Output of a DFT surrogate for possibly hypothetical materials

| formula | symmetry | method | static dielectric constant |
|---|---|---|---|
| monoclinic O₄TaTi | P2/c, monoclinic | ML-r2SCAN+U and HSE06 | 25.0 |